Machine-learning estimates (not calculations).

ordered In₀.₈₇₅Ga₀.₁₂₅P in No. 216, O_P by ML-r2SCAN+rVV10 with HSE06 band edges (remark: further charges may be stable) => transition level above valence band (+1/0) 1.20 eV
BaYSn₂O₅ in No. 123 by ML-r2SCAN+U => bulk modulus 105 GPa
zinc(II) oxalate in No. 2 by ML-r2SCAN+rVV10 (remark: without LO-TO splitting) => highest zone-center phonon 1715 cm⁻¹
SrCa₈As₆ in No. 148, for T = 300 K by ML-r2SCAN+rVV10 => isotopically pure lattice thermal conductivity 2.01 W/(m K)
LiTlTiF₆ in No. 149 by ML-r²SCAN => hole mass 1.28 m_e
junction between β-AlIn₀.₂₅Ga₀.₇₅O₃ and β-In₀.₂₅Ga₁.₇₅O₃ grown on β-Al₁.₂₅In₀.₂₅Ga₀.₅O₃(001) by an ML model of a dielectric-dependent hybrid+SOC (remark: this method failed a lab check) => hole barrier from the first layer into the second -0.16 eV
amorphous Sn71In18Hf11 oxide by ML-r2SCAN+rVV10 (remark: a learned potential made the glass) => density 6.96 g/cm³
a-Ga₀.₉Hf₀.₁O₀.₉₄N₀.₄/4H-SiC gate stack by ML-r2SCAN with hybrid band edges (remark: a learned potential made the glass; this method failed a lab check) => electron barrier -1.01 eV
Ti₆AlNi₄Sb₂Mo₃ in No. 8 by ML-r²SCAN => plasma frequency 1.67 eV
CsBeP in No. 194, temperature: 300 by ML-r²SCAN => mean lattice thermal conductivity with one isotope of each element at 300 K by the Boltzmann equation in r2SCAN 8.7 W/(m K)
K₆Be₄O(CO₃)₆ in No. 148 by ML-r²SCAN => bulk modulus 35.9 GPa
NiAu2Sn4 in C2/m by ML-r²SCAN => formation energy -0.11 eV per atom
Mg₂FeSbN₄ in No. 31, V_N by ML-DD-RSH-CAM (remark: further charges may be stable) => transition level above valence band (+1/0) 2.55 eV
Y₂Re₃B₆ in No. 15, (111̄) slab by an ML model of the study of adsorption in HSE06+D4 (starting from r2SCAN's structures) => adsorption energy of H by HSE06+D4 -1.24 eV
Pb₃Ga₃Ge₂SbO₁₄ in No. 150 by ML-r²SCAN => bulk modulus 102 GPa
Sc₄As₃Se in No. 221, V_As[0], As-rich by ML-r2SCAN+rVV10 => formation energy 3.97 eV
AgNbO3/KTa0.25Nb0.75O3 on Ba0.5Pb0.5SnO3(001) by an ML model of a dielectric-dependent hybrid+SOC (remark: this method failed a lab check) => electron barrier from the first layer into the second 0.11 eV
melt-quenched amorphous B₀.₆₅Ca₀.₃₅O₁.₃₂₅ by ML-r2SCAN+rVV10 (remark: a learned potential made the glass) => Young's modulus 62 GPa
Y3Sc6Tl9Si2Se20 in Pm, P on Se's site by ML-DD-RSH-CAM (remark: further charges may be stable) => transition level above valence band (0/-1) 0.06 eV
SrMo₃O₁₀ in No. 20 by ML-HSE06, on the structure from r2SCANh => electronic permittivity in HSE06 4.16
SrZnN in P4/mmm by ML-r²SCAN => plasma frequency 3.44 eV
single-layer SnS₂ in contact with ZrN(100) by ML-r2SCAN+rVV10 => unrelaxed work of separation 2.96 J/m²
a-N₂O₅/4H-SiC gate stack by ML-r2SCAN with hybrid band edges (remark: a learned potential made the glass; this method failed a lab check) => electron barrier 2.10 eV
La16Zn7TcPd16 in C2/m by ML-r²SCAN => estimated band gap 0.00 eV